These calculated values have been blurred a little, so none is exact

| Crystal | Symmetry | System | Method | Remark | Result |
|---|---|---|---|---|---|
| alpha-Al2O3 | R-3c | C on O's site next to Y on Al's site | approximate HSE06 | the host may rearrange around C_O–Y_Al(+2) | transition level above valence band (+3/+2) 2.52 eV |
| monoclinic HfO2 | - | interstitial H next to interstitial O | approximate HSE06 | - | ε(+1/-1) referenced to the valence band edge 2.38 eV |